A fitted model's guesses:

Formula; Space group; System; Method; Remark; Result
F-43m InAs(110) on F-43m TiCoSb(110); -; -; ML-r²SCAN+rVV10; this method failed a lab check; ideal work of separation (W_sep) 2.25 J m-2
SnY4SbN; I4/mmm; -; ML-r²SCAN+rVV10; -; E_form -1.28 eV/atom
ordered In0.5Al0.5P; Pna2_1; diffusion of interstitial phosphorus, path: the easiest; ML-r²SCAN+rVV10 on a learned potential's paths; -; migration energy barrier 0.96 eV
Sr4EuIn2Cl12; I4/mmm; -; ML-r²SCAN+rVV10; -; modulus of rigidity (G) 11.6 GPa
Ba2Ca8Zn3Cd3S16; P3; -; ML-r²SCAN; -; ε∞ (r2SCAN) 5.10
Ti2TaNp2O19P3; C2/m; -; ML-r²SCAN; -; modulus of rigidity (G) 55 GPa
Ba8Sb4O17; Cm; -; ML-r²SCAN; -; hole effective mass mp* 3.3 m_0
zirconium iron nitride (ZrFeN2); I-42d; -; ML-r²SCAN; -; plasma frequency 1.46 eV
RuZn3Mg2Cs3O4; P4/nmm; -; ML-r²SCAN+rVV10; -; estimated bandgap 0.00 eV
V3NbP2S15; P-1; neutral Vac_{S}, μ_S at the S-rich limit; ML-r²SCAN; -; defect formation enthalpy ΔHf 0.65 eV
C4N4S3; P2_1/m; -; ML-HSE06; -; estimated bandgap 2.75 eV
lanthanum yttrium aluminum boride (La15Y5AlB3); Fm-3m; -; ML-r²SCAN; -; plasma frequency 1.77 eV
copper cobalt gallium oxide (CuCoGaO4); Imma; (301) face, from the bulk band edges; ML-HSE06; -; VBM depth below vacuum 6.74 eV
C15H14O2; P-1; -; ML-r²SCAN+rVV10; -; average electron effective mass 6.6 m_0
PtAgSbS3; P2_12_12_1; Pt_{Ag}; ML-r²SCAN with HSE06 band edges; further charges may be stable; (+1/0) charge transition level above the VBM 0.58 eV
Tutton salt Tl2Co(SeO4)2·6H2O; -; -; ML-r²SCAN+U; -; estimated bandgap 3.76 eV
SrH2(100) (Pnma)/Bi2O2Te(103) (I4/mmm) interface; -; -; ML-r²SCAN+rVV10; this method failed a lab check; ideal work of separation (W_sep) 1.06 J m-2
Pt2Si(100) (I4/mmm)/BaHCl(001) (P4/nmm) stack; -; -; ML-r²SCAN+rVV10 with HSE06 band edges; this method failed a lab check; n-type Schottky barrier 2.62 eV
intermetallic Ti4Au; I4/m; (121) face; ML-r²SCAN; -; E_vac − EF 4.24 eV
Bi2CrSc3Cs6O12; P4/n; -; ML-r²SCAN+rVV10; -; estimated bandgap 1.89 eV
rubidium sodium plutonium oxide (Rb2Na2PuO4); P2_1/c; -; ML-r²SCAN; -; average electron effective mass 16.1 m_0
ordered InAs0.5P0.5; I-42d; (001) face; ML-r²SCAN+rVV10; -; surface energy γ 0.98 J m-2
calcium scandium gadolinium oxide (Ca3ScGdO6); P2_1/c; -; ML-r²SCAN; -; hole effective mass mp* 3.02 m_0
Mn2IrAg; R3m; -; ML-r²SCAN; -; E_form -0.18 eV/atom